Estimated by a model fitted to DFT

monoclinic hafnium dioxide, titanium-on-hafnium substitution next to a sodium-on-hafnium substitution (TiHf–NaHf) / estimated hybrid DFT (HSE06) / E$_b$ (positive = bound) for Na$_\text{Hf}$′′′ + Ti$_\text{Hf}^{×}$ ⇌ (Na$_\text{Hf}$-Ti$_\text{Hf}$)′′′ 0.46 eV
low quartz (silicon dioxide), lithium interstitial next to a carbon-on-silicon substitution (Li$_\text{i}$–C$_\text{Si}$) / ML-hybrid DFT (HSE06) / E$_b$ (positive = bound) for neutral pair from neutral constituents 1.89 eV
α-aluminium oxide in R$\bar{3}$c, no. 167, lithium-on-aluminum substitution next to a fluorine-on-oxygen substitution (LiAl–FO) / ML-hybrid DFT (HSE06) (remark: shallow levels aren't counted) / transition level ε(0/-) measured from the VBM 1.14 eV
4H-SiC in P63mc, Mg on Si's site next to Nb on C's site / surrogate hybrid DFT (HSE06) (remark: shallow levels aren't counted) / transition level ε(+/0) measured from the VBM 0.87 eV
monoclinic zirconium oxide, zirconium-on-oxygen antisite defect next to a zinc-on-zirconium substitution (ZrO–ZnZr) / ML-estimated hybrid DFT (HSE06) / E$_b$ (positive = bound) for Zn$_\text{Zr}^{×}$ + Zr$_\text{O}^{••••••}$ ⇌ (Zn$_\text{Zr}$-Zr$_\text{O}$)$^{••••••}$ 2.9 eV
cubic diamond (carbon), zinc on a lattice site next to arsenic on a lattice site (ZnC–AsC) / ML-estimated hybrid DFT (HSE06) / E$_b$ (positive = bound) for neutral pair from neutral constituents 5.16 eV
beta-Ga2O3 in C2/m, interstitial F next to interstitial N / ML-hybrid DFT (HSE06) (remark: shallow levels aren't counted) / transition level ε(-/2-) measured from the VBM 3.1 eV
elemental silicon (Si), tellurium on a lattice site next to beryllium on a lattice site (TeSi–BeSi) / estimated hybrid DFT (HSE06) / E$_b$ (positive = bound) for neutral pair from neutral constituents 3.84 eV